ML-r²SCAN+rVV10 with HSE06 band edges predicts that a film of Al3Sc (111) on SrSnO3 (001) has an electron Schottky barrier of -0.2 eV.

ML-r²SCAN+rVV10 with HSE06 band edges gives a film of In (101) on PbF2 (111) an electron Schottky barrier of 1.8 eV.

ML-r²SCAN+rVV10 with HSE06 band edges predicts that a film of Pt3Sn (111) on ZnGa2O4 (001) has an electron Schottky barrier of 1.5 eV.

ML-r²SCAN+rVV10 with HSE06 band edges predicts that a film of La (111) on CaWO4 (001) has an electron Schottky barrier of 0.8 eV.

ML-r²SCAN+rVV10 with HSE06 band edges predicts that a film of Ir (111) on AlN (10−10) has an electron Schottky barrier of 3.5 eV.

ML-r²SCAN+rVV10 with HSE06 band edges gives a film of Al (001) on ZnTiO3 (10−14) an electron Schottky barrier of 0.8 eV.

ML-r²SCAN+rVV10 with HSE06 band edges gives a film of CuAu (101) on Hf-terminated SrHfO3 (010) an electron Schottky barrier of 2.8 eV.

ML-r²SCAN+rVV10 with HSE06 band edges gives a film of Ce (001) on polar orthorhombic hafnia-type HfO2 (110) an electron Schottky barrier of 1.6 eV.

ML-r²SCAN+rVV10 with HSE06 band edges gives a film of Pt (001) on SrMoO4 (001) an electron Schottky barrier of 1.6 eV.

ML-r²SCAN+rVV10 with HSE06 band edges predicts that a film of Pd (001) on α-silicon nitride-type Si3N4 (10−10) has an electron Schottky barrier of 4.4 eV.

ML-r²SCAN+rVV10 with HSE06 band edges predicts that a film of Pd (111) on Ta3N5 (011) has an electron Schottky barrier of 0.5 eV.

ML-r²SCAN+rVV10 with HSE06 band edges predicts that a film of Au (001) on BiOCl (001) has an electron Schottky barrier of 0.2 eV.

ML-r²SCAN+rVV10 with HSE06 band edges gives Cu(111) on NaF(001) (rock salt structure) an electron Schottky barrier of 4.3 eV.

ML-r²SCAN+rVV10 with HSE06 band edges gives a film of Au (111) on Ca-terminated CaTiO3 (010) an electron Schottky barrier of 2.1 eV.

ML-r²SCAN+rVV10 with HSE06 band edges gives a film of Nb (110) on Li2O (111) an electron Schottky barrier of 3.9 eV.

ML-r²SCAN+rVV10 with HSE06 band edges predicts that a film of V (110) on KCl (001) has an electron Schottky barrier of 1.4 eV.

ML-r²SCAN+rVV10 with HSE06 band edges gives NiAl(110) on NaTaO3(001) (orthorhombic perovskite structure) an electron Schottky barrier of 0.1 eV.

ML-r²SCAN+rVV10 with HSE06 band edges gives a film of Cu (111) on La2SiO5 (−101) an electron Schottky barrier of 2.8 eV.

ML-r²SCAN+rVV10 with HSE06 band edges predicts that a film of Cu (001) on Sb2O3 (100) has an electron Schottky barrier of 1.1 eV.

ML-r²SCAN+rVV10 with HSE06 band edges gives a film of CuZn (110) on Al-terminated LiAlO2 (101) an electron Schottky barrier of 3.1 eV.

ML-r²SCAN+rVV10 with HSE06 band edges gives a film of Ag (001) on Sr-terminated SrSnO3 (010) an electron Schottky barrier of 0.9 eV.

ML-r²SCAN+rVV10 with HSE06 band edges predicts that a film of Pb (001) on KCl (110) has an electron Schottky barrier of 2.9 eV.

ML-r²SCAN+rVV10 with HSE06 band edges predicts that a film of W (110) on CaWO4 (001) has an electron Schottky barrier of 1.4 eV.

ML-r²SCAN+rVV10 with HSE06 band edges gives a film of CuAu (101) on LiGaO2 (010) an electron Schottky barrier of 2.0 eV.

ML-r²SCAN+rVV10 with HSE06 band edges predicts that a film of V (110) on Sr-terminated SrHfO3 (010) has an electron Schottky barrier of 1.3 eV.

ML-r²SCAN+rVV10 with HSE06 band edges predicts that a film of Cd (0001) on GaPO4 (01−12) has an electron Schottky barrier of 2.3 eV.

ML-r²SCAN+rVV10 with HSE06 band edges gives a film of Au (001) on LaOBr (001) an electron Schottky barrier of 1.9 eV.

ML-r²SCAN+rVV10 with HSE06 band edges gives a film of K (110) on corundum-type Al2O3 (11−20) an electron Schottky barrier of 2.0 eV.

ML-r²SCAN+rVV10 with HSE06 band edges gives a film of Ni (111) on MgTiO3 (0001) an electron Schottky barrier of 2.1 eV.

ML-r²SCAN+rVV10 with HSE06 band edges predicts that CuZn(110) on HfGeO4(112) (scheelite structure) has an electron Schottky barrier of 2.8 eV.

ML-r²SCAN+rVV10 with HSE06 band edges gives Ce(001) on LaPO4(001) (monazite structure) an electron Schottky barrier of 2.0 eV.

ML-r²SCAN+rVV10 with HSE06 band edges gives a film of Cu (001) on Li2O (110) an electron Schottky barrier of 3.5 eV.